# Learned estimates of DFT results for known or invented materials

BaTe3O8 (P42/m) was studied in ML-DFT (r2SCAN), where its wavenumber ν̃ of the most intense IR line equals 341 cm-1.